Surrogate-model predictions

Pbcn FeAl3Si2(001) on Fm-3m Au(110) by ML-r2SCAN+rVV10 -> work of separation 3.33 J/m²
cubic Pb(100)/tetragonal AgInSe₂(103) interface by ML-r2SCAN+rVV10 (remark: this method failed a lab check: work of separation) -> work of separation 0.67 J/m²
cubic YAg(100)/trigonal Ta₂N(11-2-1) interface by ML-r2SCAN+rVV10 -> work of separation 3.08 J/m²
hexagonal Ta₂GaC(0001)/tetragonal CuGaSe₂(101) interface by ML-r2SCAN+rVV10 (remark: this method failed a lab check: work of separation) -> work of separation 2.82 J/m²
rhombohedral PdCoO₂(01-12)/orthorhombic CuSbS₂(001) interface by ML-r2SCAN+rVV10 (remark: this method failed a lab check: work of separation) -> work of separation 1.11 J/m²
cubic Co₂FeAl(110)/rhombohedral NaInSe₂(01-12) interface by ML-r2SCAN+rVV10 (remark: this method failed a lab check: work of separation) -> work of separation 1.48 J/m²
Fm-3m Al(111) on P63/mmc Hf3Al3C5(0001) by ML-r2SCAN+rVV10 -> work of separation 2.25 J/m²
Ca(111)/rutile-structured GeO₂(100) stack by ML-r2SCAN+rVV10 (remark: this method failed a lab check: a work of adhesion's change between two substrates) -> work of separation 2.45 J/m²
tetragonal NbGa₃(101)/trigonal Mg₃Nb₆O₁₁(10-10) interface by ML-r2SCAN+rVV10 (remark: this method failed a lab check: work of separation) -> work of separation 1.86 J/m²
R-3m PdCoO2(0001) on R-3c IrF3(10-14) by ML-r2SCAN+rVV10 (remark: this method failed a lab check: work of separation) -> work of separation 3.07 J/m²
cubic ScPtSb(110)/cubic RbI(110) interface by ML-r2SCAN+rVV10 -> work of separation 0.45 J/m²
Sc(0001)/MgWO₄(−111) stack by ML-r2SCAN+rVV10 (remark: this method failed a lab check: a work of adhesion's change between two substrates) -> work of separation 3.11 J/m²
orthorhombic Cr₃C₂(100)/hexagonal TaS₂(0001) interface by ML-r2SCAN+rVV10 -> work of separation 2.54 J/m²
Pt(111)/SrMoO₃(110) stack by ML-r2SCAN+rVV10 (remark: this method has passed no lab check, and failed one on pairs that react) -> work of separation 2 J/m²
RuAl(110) on N-ended Ta2N(−12−11) (ε-Fe2N structure) by ML-r2SCAN+rVV10 (remark: this method has passed no lab check, and failed one on pairs that react) -> work of separation 3.98 J/m²
Pm-3m Ti3InN(111) on P-31c Ti6O(0001) by ML-r2SCAN+rVV10 -> work of separation 4.85 J/m²